Machine-learning estimates, not calculations

Sr₂Ge(001) [Pnma] with a TmTl(100) [Pm3̄m] overlayer by estimated r²SCAN+rVV10 (remark: this method failed a lab check: work of separation) => W_sep 1.5 J/m2